Estimated by a model fitted to DFT

Crystal, Symmetry, Case, Theory, Result
c-In2O3, -, complex of Be on the In site and a W_In substitution, ML-estimated HSE06, Fermi-level-dependent binding energy at mid-gap 1.45 eV
corundum (Al2O3), -, complex of one O atom in an interstitial position and Te at a site normally held by O at nearest-neighbour separation, estimated HSE06, binding energy (positive if they attract) (between neutral defects) 1.06 eV
HfZrO4, Pc, "extra Cr atom between lattice sites in the first coordination shell of Ti substituting for Hf, an ordered alloy", ML-estimated HSE06, E_B (neutral) 1 eV
cubic ZnSe, -, interstitial O atom and a single Li atom replacing Zn on neighbouring sites, ML-estimated HSE06, pair binding energy (Li_Zn(-1) + O_i(+1) → Li_Zn–O_i(0)) 0.85 eV